AuCPt2 (space group P63/mmc) / ML-r2SCAN / DFT+SOC formation energy 0.16 eV per atom
AgCeKSe3 (space group Cmcm) / ML-r2SCAN+rVV10 / DFT+SOC formation energy -1.41 eV per atom
Cs2FeN2O8Sn (space group I-42m) / ML-r2SCAN / DFT+SOC formation energy -1.21 eV per atom
B4SiBiP (space group Cmcm) / ML-r2SCAN+rVV10 / DFT+SOC formation energy 0.05 eV per atom
Ac6Ba2N7 (space group R-3m) / ML-r2SCAN / DFT+SOC formation energy -1.19 eV per atom
Au2Fe21Pd7Sc2 (space group P4/mmm) / ML-r2SCAN / DFT+SOC formation energy -0.13 eV per atom
FeNbO6Zn2 (space group P21/m) / ML-r2SCAN+U / DFT+SOC formation energy -2.08 eV per atom
Ba7Cl12I2 (space group P-6) / ML-r2SCAN+rVV10 / DFT+SOC formation energy -2.88 eV per atom
Ba2BiInS5 (space group Pnma) / ML-r2SCAN+rVV10 / DFT+SOC formation energy -1.47 eV per atom
SrPtPuO6 (space group P-31c) / ML-r2SCAN+U / DFT+SOC formation energy -2.24 eV per atom
AsBi2O8Sr (space group Cmmm) / ML-r2SCAN / DFT+SOC formation energy -1.40 eV per atom
CaO8Si2U (space group Pbcm) / ML-r2SCAN+rVV10 / DFT+SOC formation energy -3.23 eV per atom